Estimated by a model fitted to DFT

TaN, Al substituting N and migrating via a N vacancy, WC-type by ML-predicted r2SCAN -> migration barrier 4.93 eV